Surrogate-model predictions

Calculations on an interstitial Li atom and substitutional F on the O site side by side in low quartz (SiO2) with ML-estimated HSE06 yield a neutral-state association energy of 4.28 eV.